{"compound": "AgRhGeSe4", "space_group": "Imma", "method": "ML-r2SCAN", "r2SCAN gap without the coupling [eV]": 0.3}
{"compound": "RbK₂Au₃Ge₂", "space_group": "R-3m, #166", "method": "ML-r2SCAN", "r2SCAN gap without the coupling [eV]": 0.8}
{"compound": "PaBiS₄", "space_group": "C2/m, #12", "method": "ML-r2SCAN", "r2SCAN gap without the coupling [eV]": 1.6}
{"compound": "Y₃BTe₆", "space_group": "Pmm2, #25", "method": "ML-r2SCAN", "r2SCAN gap without the coupling [eV]": 0.6}
{"compound": "Zr₄PN₃F₄", "space_group": "P-3m1, #164", "method": "ML-r2SCAN", "r2SCAN gap without the coupling [eV]": 1.2}
{"compound": "Y₁₈Rh₂O₁₅F₃₂", "space_group": "P1, #1", "method": "ML-r2SCAN", "r2SCAN gap without the coupling [eV]": 0.9}
{"compound": "Cs₂Sc₂In₂O₇", "space_group": "P-31m, #162", "method": "ML-r2SCAN", "r2SCAN gap without the coupling [eV]": 3.4}
{"compound": "YCuO3", "space_group": "Pbcm", "method": "ML-r2SCAN", "r2SCAN gap without the coupling [eV]": 1.2}
{"compound": "NaLiHfSe₃", "space_group": "P2₁/m, #11", "method": "ML-r2SCAN", "r2SCAN gap without the coupling [eV]": 1.5}
{"compound": "TiSnF6", "space_group": "C2/m", "method": "ML-r2SCAN", "r2SCAN gap without the coupling [eV]": 2.8}
{"compound": "BaRb₂TiO₄", "space_group": "I222, #23", "method": "ML-r2SCAN", "r2SCAN gap without the coupling [eV]": 4.1}
{"compound": "CAS2", "space_group": "P-3, #147", "method": "ML-r2SCAN", "r2SCAN gap without the coupling [eV]": 5.7}
{"compound": "Fr₆SeIBr₆", "space_group": "C2/m, #12", "method": "ML-r2SCAN", "r2SCAN gap without the coupling [eV]": 2.1}
{"compound": "Li₄CdH₆", "space_group": "Cc, #9", "method": "ML-r2SCAN", "r2SCAN gap without the coupling [eV]": 3.5}
{"compound": "K2BiGaO4", "space_group": "I-4", "method": "ML-r2SCAN", "r2SCAN gap without the coupling [eV]": 3.4}
{"compound": "Ba₅Ti₂Mo₃W₅O₃₀", "space_group": "P2₁/c, #14", "method": "ML-r2SCAN", "r2SCAN gap without the coupling [eV]": 1.0}